Approximate values from a learned model for possibly hypothetical materials.

We ran ML-DFT-r2SCAN on TmCu₂Ge₂ [I4/mmm] and found that its resistivity ρ at 300 K is 13.2 micro-ohm cm.